Estimated by a model fitted to DFT

Within ML-predicted r2SCAN+rVV10, the LaCd (110)/Hf5Te4 (100) interface is found to have a work of separation of 1.2 J/m².
Within ML-predicted r2SCAN+rVV10, the Ir2P (110)/AlAs (100) interface (remark: this method failed a lab check: work of separation) is found to have a work of separation of 2.77 J/m².
Within ML-predicted r2SCAN+rVV10, the NiGe (101)/KYS2 (0001) interface (remark: this method failed a lab check: work of separation) is found to have a work of separation of 0.46 J/m².
the TaS3 (10-1)/TiTe2 (0001) interface was studied in ML-predicted r2SCAN+rVV10, where its work of separation equals 0.23 J/m².
the Zn (10-10)/ZrGe2 (010) interface was studied in ML-predicted r2SCAN+rVV10, where its work of separation equals 1.9 J/m².
Fm-3m Cu(111) on Pnma LaAsTe(001) was studied in ML-predicted r2SCAN+rVV10 (remark: this method failed a lab check: work of separation), where its work of separation equals 1.55 J/m².
C2/c Cu6Sn5(001) on P6/mmm YCo5(11-21) was studied in ML-predicted r2SCAN+rVV10, where its work of separation equals 3.1 J/m².
Within ML-predicted r2SCAN+rVV10, the Y2BiO2 (101)/CuSe2 (010) interface is found to have a work of separation of 1.32 J/m².
Within ML-predicted r2SCAN+rVV10, Fd-3m LuIr2(111) on Pnnm OsP2(001) (remark: this method failed a lab check: work of separation) is found to have a work of separation of 3.65 J/m².
Within ML-predicted r2SCAN+rVV10, the Pd (100)/Sm2O2S (01-11) interface (remark: this method failed a lab check: work of separation) is found to have a work of separation of 1.62 J/m².
Within ML-predicted r2SCAN+rVV10, the SrMg (100)/PdCu3 (100) interface is found to have a work of separation of 2.53 J/m².
the CoSi2 (110)/Ti2InN (0001) interface was studied in ML-predicted r2SCAN+rVV10, where its work of separation equals 4.83 J/m².